ML-r²SCAN predicts that the (001) face of ZrZnP (zirconium zinc phosphide) (space group Pnma) has a work function of 4.25 eV.
ML-HSE06 gives the (201̄) face of LiAuF₄ (lithium gold fluoride) (space group C2/c) (from the bulk band edges) an ionization energy of 10.23 eV.
ML-r²SCAN with HSE06's shift gives amorphous Si83Sr17 oxide (remark: a learned potential made the glass; this method failed a lab check) a predicted Tauc gap of 6.70 eV.
ML-r²SCAN gives amorphous Ta44Zr37Ge19 oxide (remark: a learned potential made the glass) a static dielectric constant of 17.1.
ML-HSE06 predicts that BaY₂ZnS₅ (barium yttrium zinc sulfide) (space group I4/mcm) has an electronic permittivity of 6.00.
ML-r²SCAN gives Ra₃GeO₅ (space group I4/mcm) an energy of formation of -2.60 eV/atom.
ML-r²SCAN+rVV10 gives glassy (SiO₂)₀.₆₅(SnO₂)₀.₃₅ (remark: a learned potential made the glass) a density of 3.53 g/cm³.
ML-r²SCAN+D3 predicts that amorphous Sb15Ge15Si6Se64 (remark: a learned potential made the glass) has a formation energy of -0.23 eV/atom.
ML-HSE06 + SOC gives the In₀.₃₇₅Al₀.₄₃₇₅Ga₀.₁₈₇₅As₀.₃₁₂₅Sb₀.₆₈₇₅/GaSb heterojunction (substrate: InP(001)) (remark: this method failed a lab check) a hole barrier from the first layer into the second of -0.33 eV.
ML-r²SCAN predicts that a dilute Ru solute in In (space group I4/mmm) has a heat of solution from its element of 1.27 eV.
ML-r²SCAN gives ScRuAuZn intermetallic (space group Pmmm) a predicted band gap of 0.00 eV.
ML-r²SCAN+rVV10 predicts that Ni₁₂P₃As₂ (space group P2/m) has a predicted band gap of 0.00 eV.
ML-r²SCAN+rVV10 predicts that amorphous Zn47In34Ga19 oxide (remark: a learned potential made the glass) has a density of 6.02 g/cm³.
ML-r²SCAN predicts that the Ta₃Al/a-Al₂O₃ interface (remark: a learned potential made the glass; this method failed a lab check) has an effective work function of 3.80 eV.
ML-r²SCAN predicts that the W(H) alloy at 450 K has a free energy of segregation to grain boundaries of -1.46 eV.
ML-r²SCAN gives TaNbGe (tantalum niobium germanide) (space group Pnma) an energy of formation of -0.48 eV/atom.
ML-r²SCAN gives the (100) surface of Ra3U2N6 (space group I4/mmm) a work function of 2.15 eV.
ML-r²SCAN predicts that the (001) face of CaCuAu intermetallic (space group C2/m) has a work function of 3.09 eV.
ML-r²SCAN+rVV10 predicts that the Ac_Se + Se_Ac antisite pair in AcSeS (space group P2₁/c) (charge: 0) has an energy to exchange two nearby atoms of 5.86 eV.
ML-HSE06 predicts that glassy (MgO)₀.₅₇(Sc₂O₃)₀.₁₆₃(SiO₂)₀.₂₆₇ (remark: a learned potential made the glass) has a predicted gap with tail states of 5.25 eV.
ML-r²SCAN+rVV10 gives amorphous Ta51Si8Te24Se17 (remark: a learned potential made the glass) a formation energy of -0.33 eV/atom.
an ML model of a learned potential predicts that glassy Si₀.₆₅Y₀.₁₇Ti₀.₀₉Al₀.₀₉O₁.₀₁₄N₀.₅₇₁ has a density of 3.24 g/cm³.
an ML model of a dielectric-dependent hybrid + SOC predicts that the PbZr₀.₇₅Sn₀.₂₅O₃/CaZrO₃ heterojunction (substrate: BiScO₃(001)) (remark: this method failed a lab check) has a hole barrier from the first layer into the second of 1.11 eV.
ML-r²SCAN+rVV10 predicts that Sb(0001) on VC(110) (rock salt structure) (remark: this method failed a lab check) has a work of separation of 1.72 J/m².
ML-r²SCAN gives the (101̄4) face of Sc₃Rh₄Zn intermetallic (space group R3̄m) a work function of 3.64 eV.
ML-r²SCAN+rVV10 predicts that the (101̄4) face of Cs₃CO₃Cl (space group R3̄c) has an ionization energy of 3.74 eV.
ML-r²SCAN+U+rVV10 predicts that KAg₂CrCl₆ (potassium silver chromium chloride) (space group R3) has a mean electron mass of 9.7 m_e.
ML-r²SCAN predicts that CoRh₅Al₄ intermetallic (space group P6̄) has a shear modulus of 100 GPa.
ML-r²SCAN with HSE06 band edges gives Fe₅Si₃ on a Si(111) substrate (remark: this method failed a lab check) an electron barrier of 0.48 eV.
an ML model of a dielectric-dependent hybrid + SOC gives β-In0.5Ga1.5O3/β-AlGaO3 on β-Al0.5In0.25Ga1.25O3(010) (remark: this method failed a lab check) a hole barrier from the first layer into the second of 0.04 eV.
ML-HSE06 predicts that Ca₂SBr₂ (space group Pnma) has a predicted band gap of 4.25 eV.
ML-r²SCAN with HSE06's shift predicts that glassy Si₀.₅₃Al₀.₃₄Y₀.₁₃O₀.₇₉₂N₀.₆₄₈ (remark: a learned potential made the glass; this method failed a lab check) has a predicted Tauc gap of 4.83 eV.